# Neural-network predictions for materials that may not exist (not calculations)

Mg2GeP4 (#62) / ML-r2SCAN with spin–orbit coupling / spin-splitting parameter α of the valence band: 0.000 eV Å
BaSr3Ga2Nb2O12 (#132) / ML-r2SCAN with spin–orbit coupling / spin-splitting parameter α of the valence band: 0.000 eV Å
NaBSe2 (#122) / ML-r2SCAN with spin–orbit coupling / spin-splitting parameter α of the valence band: 0.253 eV Å
C7H12Cl2S (P-1) / ML-r2SCAN with spin–orbit coupling / spin-splitting parameter α of the valence band: 0.000 eV Å